formula & symmetry & method & 589 nm birefringence \\
\hline
BaScAgSe$_{2}$S & Cmcm & ML-r2SCAN+rVV10 shifted to the HSE06 gap & 0.16 \\
Mg$_{3}$ZnF$_{8}$ & R$\bar{3}$m & ML-r2SCAN+rVV10 shifted to the HSE06 gap & 0.014 \\
orthorhombic lithium zinc vanadium oxide (LiZnVO4) & Cmcm, No. 63 & ML-r2SCAN shifted to the HSE06 gap & 0.08 \\
NaScAs$_{2}$O$_{7}$ & C2/c & ML-r2SCAN shifted to the HSE06 gap & 0.03 \\
In2CuWF6 & P-1 & ML-r2SCAN shifted to the HSE06 gap & 0.7 \\
Sr$_{4}$MgSi$_{2}$N$_{6}$ & Fddd & ML-r2SCAN shifted to the HSE06 gap & 0.05 \\
RaMn$_{4}$O$_{8}$ & C2/m & ML-r2SCAN+U shifted to the HSE06 gap & 0.3 \\
Ge$_{11}$H$_{11}$BrO$_{5}$Ca & P2$_{1}$ & ML-r2SCAN+rVV10 shifted to the HSE06 gap & 0.10 \\
K3InBr6 & P21/c & ML-r2SCAN+rVV10 shifted to the HSE06 gap & 0.006 \\
Li$_{2}$TeO$_{3}$ & P$\bar{1}$ & ML-r2SCAN shifted to the HSE06 gap & 0.16 \\
BaGa$_{2}$Te$_{2}$Se$_{2}$ & Cccm & ML-r2SCAN+rVV10 shifted to the HSE06 gap & 0.4 \\
Ge$_{4}$H$_{14}$N$_{2}$O$_{7}$S$_{2}$Hg & P$\bar{1}$ & ML-r2SCAN+rVV10 shifted to the HSE06 gap & 0.11 \\